# Neural-network predictions for real and hypothetical materials

Compound; Theory; Remark; Estimated bandgap energy with band tails included [eV]
a-Si0.38Al0.32Ta0.3O1.23N0.5; ML-DFT-r2SCAN; a learned potential made the glass; 2.69
a-SiO2-SrO (molar ratio 83:17); ML-DFT-HSE06; a learned potential made the glass; 5.46